Output of a DFT surrogate for possibly hypothetical materials (not first-principles results):

Rh3Co3Pd (space group Pmm2) by ML-DFT (r2SCAN) -> ε1 at 633 nm -15